Estimates, from a fitted model

# ML-estimated bandgap [electron volts]; ML-estimated formation enthalpy [eV atom⁻¹]; ML-estimated Debye temperature [kelvins]; ML-estimated volume per atom [Å³]
Na2SrPbS4: 2.35 -1.21 225 24.5
BiTe2Se: 0.14 -0.18 144 31.1
Cs3Ag9(PS4)4: 2.72 -0.55 187 24.0
EuSiHgS4: 2.47 -1.22 220 23.6
Gd0.1Ho2.9Mg0.5SiS7: 2.70 -1.90 304 20.6
Cd4InAgSe6: 1.43 -0.60 179 27.3
KHoSe2O6: 4.91 -2.00 265 16.39
ordered AgCd0.5Zn1.5GaO4: 2.35 -1.54 321 13.14
Ca3BiN0.9C0.1: 0.93 -1.12 341 23.6
AlAs0.62Bi0.38: 1.19 -0.36 296 25.7
Br1.2I4.8Pb4Se: 2.10 -0.64 114 36.0
Ce3Ga(SeO)3: 1.50 -2.75 275 20.1
WSeO6: 3.39 -1.40 311 13.74
Rb2SnICl5: 2.92 -1.59 139 31.7
Mg0.5Zn0.5MoO4: 4.15 -2.18 374 13.84
KLa0.1Sm0.9S2: 3.56 -2.12 279 27.1